These calculated values have been blurred a little, so none is exact

approximate HSE06 gives a vacancy of O next to a vacancy of O in wurtzite ZnO (space group P63mc) a binding energy E_b for neutral defects (> 0 is attractive) of 0.31 eV.
approximate HSE06 predicts that Ge on Si's site next to Zn on Si's site in diamond cubic Si (space group Fd-3m) has a binding energy E_b for Ge_Si[0] + Zn_Si[0] ⇌ (Ge_Si-Zn_Si)[0] (> 0 is attractive) of -0.5 eV.
approximate HSE06 predicts that the S_O-Be_Ga associate in beta-gallium oxide (space group C2/m, no. 12) has a binding energy E_b for neutral defects (> 0 is attractive) of 1.75 eV.
approximate HSE06 predicts that the Hᵢ-Ta_Hf associate in monoclinic hafnium oxide has a binding energy E_b for neutral defects (> 0 is attractive) of 2.74 eV.